Ca12MgZn6 (#204)
functional: ML-r²SCAN
ωp: 2.46 eV

Sr2Pt3Si (R-3m)
functional: ML-r²SCAN
ωp: 4.93 eV

TaNb3Mo2B4 (#38)
functional: ML-r²SCAN
ωp: 4.17 eV

Ca2Pd3Si (#65)
functional: ML-r²SCAN
ωp: 4.09 eV

PdRhAl (#62)
functional: ML-r²SCAN
ωp: 3.75 eV

Rb2Hf2Ti2Cd2BiAs4 (#65)
functional: ML-r²SCAN
ωp: 2.40 eV

Ta4PC2 (#63)
functional: ML-r²SCAN
ωp: 3.51 eV

Hf3FeAl12 (P4/mmm)
functional: ML-r²SCAN
ωp: 3.93 eV